Machine-learning estimates, not calculations

At the ML-predicted HSE06 level, B on Si's site next to Cu on C's site in 4H-SiC (P63mc) shows a binding energy, neutral complex from neutral partners of 2.49 eV.
At the ML-estimated HSE06 level, the Al_Hf-O_i complex in monoclinic HfO2 (P21/c) shows a fixed-charge binding energy (q = +2) of 1.24 eV.
According to ML-HSE06, the As_Al-Sr_Al complex in α-Al2O3 (R-3c) has a complex binding energy for total charge +2 of 0.63 eV.
At the ML-predicted HSE06 level, a complex of barium replacing a zirconium atom and fluorine in place of one oxygen atom in monoclinic ZrO2 (P21/c) shows a binding energy (positive if they attract) (Ba_Zr(0) + F_O(+1) → Ba_Zr–F_O(+1)) of 0.61 eV.
At the estimated HSE06 level, substitutional Al on the Ga sublattice paired with As in place of one Ga atom in alpha-GaN shows a binding energy with the Fermi level at mid-gap of -0.03 eV.
At the ML-predicted HSE06 level, the Pd-on-Si substitution next to Te substituting for Si in diamond cubic Si shows a binding energy for all-neutral constituents of 1.65 eV.